Formula	Space group	System	Method	Remark	Result
crystalline MoCrN2 on amorphous HfO2	-	-	ML-r2SCAN	a learned potential made the glass; this method failed a lab check	EWF 4.04 eV
Sc2MgInC	P4/mmm	-	ML-r2SCAN	-	formation energy from the elements -0.49 eV/atom
GaN with an amorphous Ti0.8Mg0.2O1.1N0.47 overlayer	-	-	ML-r2SCAN with hybrid band edges	a learned potential made the glass; this method failed a lab check	ΔE_c (Ti0.8Mg0.2O1.1N0.47 minus GaN) 0.19 eV
BaZn(SeO3)2	P21/c	-	ML-r2SCAN+rVV10	-	G-modulus 16.3 GPa
HgZn3Se4	Pmn21	Zn on Hg's site	ML-HSE06	further charges may be stable	(-/0) level relative to the valence band maximum 2.09 eV
Ti5ZnNi7Pd9	Pmma	-	ML-r2SCAN	-	compression modulus 199 GPa
Ba10Mg2Al2OsLu2W3O30	Immm	-	ML-r2SCAN+U	-	ε(0) 28.0
AcFeO3(0001)	R-3c	-	ML-r2SCAN	-	surface energy 1.37 J m⁻²
Nd6IrTe5(001)	C2/m	-	ML-r2SCAN+rVV10	-	WF 3.95 eV
HfTa5N3	Cm	-	ML-r2SCAN	-	formation energy from the elements -1.09 eV/atom
β-Al0.25In0.25Ga1.5O3/β-Al1.5In0.5O3 on β-Al0.25Ga1.75O3(−201)	-	-	an ML model of a dielectric-dependent hybrid + SOC	this method failed a lab check	barrier height for holes going from β-Al0.25In0.25Ga1.5O3 to β-Al1.5In0.5O3 0.17 eV
a-Zr52Si34N11Cu3	-	-	ML-r2SCAN	a learned potential made the glass; the modulus is about 15% above a fully relaxed glass's	elastic modulus 145 GPa